README: all listed values are machine-learned estimates of what the stated method would give and should not be cited as calculations or measurements. Some random noise has been added.

Question: For the Pt_i defect at an interface site in the CaAl2/Si(111) stack (remark: an idealized interface), what is the interfacial segregation energy (energy at the preferred interface site, taking the semiconductor interior as zero) in surrogate r2SCAN? Answer: -2.41 eV.
Surrogate r2SCAN | Be occupying one Si site at the SiGe(110) face beneath a layer of Re (remark: an idealized interface) | interface segregation energy (lowest-energy interface site minus semiconductor bulk site) | about -1.20 eV
As for an interface between ScGe and Si(001) containing Bi on a host lattice site (remark: an idealized interface), the segregation energy (minimum dopant energy over interface sites minus its energy within the semiconductor) with surrogate r2SCAN comes out at about -1.4 eV.
The table lists the surrogate r2SCAN dopant segregation energy (positive if the dopant prefers the semiconductor interior to every interface site) for interstitial Mo sitting between the Ru2Si film and the SiGe(001) surface (remark: an idealized interface) as about -1.8 eV.
Surrogate r2SCAN puts the segregation energy (negative when the best interface site is more stable than a site inside the semiconductor) for a single Se atom replacing Si at the interface between ZrMo2 and Si(110) (remark: an idealized interface) at -2.79 eV.
We consider the N interstitial at the plane of contact between Pd2Ge (Fe2P type) and Si(111) (remark: an idealized interface), for which the surrogate r2SCAN best-site segregation energy (interface minus semiconductor interior) is -1.1 eV.
The predicted segregation energy (dopant energy at the best interface site minus that inside the semiconductor) for one Be atom in place of a host Si atom at the interface between Ni3Sb and Si(001) (remark: an idealized interface), using surrogate r2SCAN, is about -2.1 eV.
